Neural-network predictions for known or invented materials (not simulated directly):

As₄Ga₂TiZn (space group R3) by ML-r²SCAN+rVV10 → effective mass of a hole (m*_h) 0.7 m0
CsPd₁₅S₂ (0001) (space group P-3) by ML-r²SCAN+rVV10 → γ_surf 0.3 J m⁻²
MgS₄Zn₃ (space group I-42m), S vacancy (V_S) diffusion, ion charge: -2, path: the easiest by ML-r²SCAN on a learned potential's paths → migration energy 1.5 eV
Al₂Mg₃O₁₂Si₃ (space group Ia-3d) by ML-r²SCAN → high-frequency dielectric constant ε_∞ (r2SCAN) 2.9
perovskite YScO₃(100)/tetragonal SrO₂(001) heterojunction by ML-r²SCAN+rVV10 with HSE06 band edges → VBM of YScO₃ relative to SrO₂ -0.3 eV
Ca₄N₃Sc (space group R-3m) by ML-r²SCAN → bulk elastic modulus 50 GPa
Al₂CuPt (010) (space group Cmme) by ML-r²SCAN+rVV10 → γ_surf 1.7 J m⁻²
Fd-3m HfMo2(111) on P-3m1 SnS2(0001) by ML-r²SCAN+rVV10 (remark: this method failed a lab check) → ideal work of separation 4.2 J m⁻²
AlGeBO5 (space group Pnnm), (101) surface, from the bulk band edges by ML-HSE06 → ionization potential 8.8 eV
In₀.₅₆₂₅Ga₀.₄₃₇₅As₀.₅P₀.₅/InP, coherently strained to (110)-oriented InP by ML-HSE06 + SOC (remark: this method failed a lab check) → VBM of In₀.₅₆₂₅Ga₀.₄₃₇₅As₀.₅P₀.₅ relative to InP 0.3 eV
Ta2Al3Cu6As2S11 (space group P63mc) by ML-r²SCAN → predicted bandgap 0.0 eV
hexagonal InGaO₃(11-20)/hexagonal LaBr₃(11-20) by ML-r²SCAN+rVV10 (remark: this method failed a lab check) → ideal work of separation 0.3 J m⁻²
a-Hf₀.₅₁Ba₀.₂₆Al₀.₂₃O₁.₆₂₅ by ML-r²SCAN+rVV10 (remark: a learned potential made the glass) → formation energy E_f -3.5 eV atom⁻¹
a-Nb₀.₆₅Ti₀.₃₂Ge₀.₀₃O₂.₃₂₅ by ML-r²SCAN with HSE06's shift (remark: a learned potential made the glass; this method failed a lab check) → predicted optical gap E_opt from Tauc extrapolation 4.1 eV
C₉H₇BrO₄Sb (space group Pmn2₁), V_O by ML-HSE06 (remark: further charges may be stable) → (+1/0) level relative to the valence band maximum 0.8 eV
C₉H₁₆Cl₂NTe₈Pr (space group P-1) by ML-r²SCAN+rVV10 → ΔH_f -0.3 eV atom⁻¹
Y2Sc4SiRu5 (space group Cmmm), (100) surface by ML-r²SCAN → γ_surf 1.6 J m⁻²
a-Ti₀.₄₅B₀.₁₆N₀.₃₉ (density 2.488 g/cm³) by ML-r²SCAN+rVV10 (remark: a learned potential made the glass) → elastic modulus 247 GPa
C₂NbSc (space group R-3m), V_C⁰, C-rich limit by ML-r²SCAN → energy of formation 0.3 eV
Ga7CrN8 (space group Cm), Mg on Ga's site by ML-HSE06 (remark: further charges may be stable) → (0/-1) level relative to the valence band maximum 0.3 eV
CNRb₂ (11-20) (space group R-3m) by ML-RPBE → RPBE adsorption energy of H 0.0 eV
Al₁₄Ca₁₁O₃₂ (space group C2), vanadium replacing Al by an ML model of the study of a defect (r²SCAN, against HSE06's band edges, with one trapped carrier's self-interaction removed) (remark: further charges may be stable) → defect formation energy for a midgap Fermi level, minimized over the allowed atomic chemical potentials 0.0 eV
I₃W (space group C2/m) by ML-r²SCAN+rVV10 → bulk elastic modulus 16 GPa
Rb₂S₄Te (space group C2/m) by ML-r²SCAN+rVV10 → predicted bandgap 1.6 eV